Estimated by a model fitted to DFT

P4/nmm BiOF(001) on P-3m1 Tm2O2S(0001) by estimated r²SCAN+rVV10 -> work of separation 0.9 J m⁻²
cubic silicon(111) on top of orthorhombic silver metasilicate (010) by estimated r²SCAN+rVV10 -> work of separation 2.6 J m⁻²
rhombohedral RbSmSe2(10-14) on top of monoclinic SrBi2O4(100) by estimated r²SCAN+rVV10 -> work of separation 0.4 J m⁻²
orthorhombic scandium digermanide (021) on top of cubic palladium(100) by estimated r²SCAN+rVV10 -> work of separation 3.7 J m⁻²
tetragonal molybdenum dioxide (100) on top of hexagonal technetium(0001) by estimated r²SCAN+rVV10 -> work of separation 3.3 J m⁻²
tetragonal strontium tungstate (101) on top of trigonal cadmium metaarsenate (10-10) by estimated r²SCAN+rVV10 -> work of separation 0.6 J m⁻²
interface between rhodium(111) and gallium nitride (11−20) by estimated r²SCAN+rVV10 (remark: this method failed its lab check) -> work of separation 2.4 J m⁻²
tetragonal tungsten disilicide (110) on top of tetragonal copper cadmium tin sulfide (001) by estimated r²SCAN+rVV10 (remark: this method failed a lab check: work of separation) -> work of separation 1.5 J m⁻²
hexagonal gallium(II) sulfide (0001) on top of cubic lithium oxide (111) by estimated r²SCAN+rVV10 -> work of separation 0.3 J m⁻²
rhombohedral BiAlO3(11-20) on top of trigonal tellurium(10-10) by estimated r²SCAN+rVV10 -> work of separation 0.3 J m⁻²
R-3m NaScO2(0001) on F-43m GaP(100) by estimated r²SCAN+rVV10 -> work of separation 0.7 J m⁻²
Pm-3m TiRu(100) on R-3m Sb(0001) by estimated r²SCAN+rVV10 -> work of separation 2.6 J m⁻²
cubic nickel(100) on top of tetragonal Ti5Te4(100) by estimated r²SCAN+rVV10 -> work of separation 1.7 J m⁻²
Pm-3m ScRh3(110) on Pm-3m VIr3(100) by estimated r²SCAN+rVV10 -> work of separation 5.5 J m⁻²
P4/mmm FePt(001) on Pmc21 ScAlN2(110) [wurtzite (10-10)] by estimated r²SCAN+rVV10 (remark: this method failed a lab check: work of separation) -> work of separation 2.5 J m⁻²
I4/mcm Ta2B(101) on Pm-3m CsPbF3(100) by estimated r²SCAN+rVV10 (remark: this method failed a lab check: work of separation) -> work of separation 2 J m⁻²
hexagonal ruthenium(0001) on top of rhombohedral KTbS2(10-14) by estimated r²SCAN+rVV10 (remark: this method failed a lab check: work of separation) -> work of separation 1.7 J m⁻²
cubic LuMg(100) on top of cubic titanium nitride (100) by estimated r²SCAN+rVV10 -> work of separation 2.1 J m⁻²
Fm-3m Th(111) on P63/mmc YSF(0001) by estimated r²SCAN+rVV10 (remark: this method failed a lab check: work of separation) -> work of separation 1 J m⁻²
Pm-3m TiRe(111) on I4/m Ba2CaWO6(101) by estimated r²SCAN+rVV10 (remark: this method failed a lab check: work of separation) -> work of separation 2 J m⁻²
cubic NdPt2(100) on top of cubic copper(I) bromide (100) by estimated r²SCAN+rVV10 (remark: this method failed a lab check: work of separation) -> work of separation 2.1 J m⁻²
Mg(0001) on HfO2(100) (polar orthorhombic hafnia structure) by estimated r²SCAN+rVV10 (remark: this method failed a lab check: a work of adhesion's change between two substrates) -> work of separation 1 J m⁻²
interface between molybdenum(110) and molybdenum disilicide (001) by estimated r²SCAN+rVV10 (remark: this method has passed no lab check, and failed one on pairs that react) -> work of separation 4.7 J m⁻²
monoclinic Ga4GeO8(001) on top of cubic aluminum phosphide (110) by estimated r²SCAN+rVV10 -> work of separation 1.9 J m⁻²
interface between sodium(110) and tantalum hemicarbide (01−11) by estimated r²SCAN+rVV10 (remark: this method has passed no lab check, and failed one on pairs that react) -> work of separation 1.3 J m⁻²
P6422 TaSi2(10-10) on P42/mnm RuO2(110) by estimated r²SCAN+rVV10 -> work of separation 3.6 J m⁻²
Fd-3m ZrW2(111) on Fm-3m Li3Sb(111) by estimated r²SCAN+rVV10 (remark: this method failed a lab check: work of separation) -> work of separation 2 J m⁻²
hexagonal SrP(10-10) on top of orthorhombic copper cadmium germanium sulfide (010) by estimated r²SCAN+rVV10 -> work of separation 1 J m⁻²
Pm-3m AuZn(110) on R-3m CaCN2(01-12) by estimated r²SCAN+rVV10 (remark: this method failed a lab check: work of separation) -> work of separation 0.7 J m⁻²
interface between niobium(110) and B-terminated aluminum diboride (0001) by estimated r²SCAN+rVV10 (remark: this method has passed no lab check, and failed one on pairs that react) -> work of separation 5.1 J m⁻²
orthorhombic molybdenum diphosphide (111) on top of cubic cobalt disilicide (111) by estimated r²SCAN+rVV10 -> work of separation 2.3 J m⁻²
Pnma SrNbO3(101) on Pm-3m YPd3(100) by estimated r²SCAN+rVV10 -> work of separation 2.7 J m⁻²